# Learned estimates of DFT results for possibly hypothetical materials

| Crystal | Symmetry | Functional | Remark | Result |
|---|---|---|---|---|
| tetragonal KPt2Ge2 | I4/mmm | ML-r2SCAN | - | elastic shear modulus 20 GPa |
| MgB2S4 | Imma | ML-HSE06 | - | electronic part of the relative permittivity (εel) 5.1 |
| NdTe(100) [Fm-3m] grown on GdTaO4(010) [P2/c] | - | ML-r²SCAN+rVV10 | this method failed a lab check | work of separation 0.6 J m⁻² |
| monoclinic ordered In0.5Ga0.5F4 | C2/m | ML-HSE06+D3 | - | estimated band gap 5.5 eV |